Predictions of a model fitted to DFT for known or invented materials:

CaSe(100) [Fm-3m]/HfS2(0001) [P-3m1] heterojunction by ML-r²SCAN+rVV10 with HSE06 band edges -> band offset VBM(CaSe) − VBM(HfS2) 1.45 eV
tetragonal KRhGa6 (space group P4/nbm, tetragonal) by ML-r2SCAN meta-GGA -> shear elastic modulus 24.0 GPa
amorphous Si68Ge26Al6 oxide by ML-r²SCAN+rVV10 (remark: a learned potential made the glass) -> gravimetric density 2.63 g/cm3
Ti2AlC(0001) [P6_3/mmc] on top of BaPdS2(110) [Cmcm] by ML-r²SCAN+rVV10 with HSE06 band edges (remark: this method failed a lab check) -> barrier height ΦBn 0.08 eV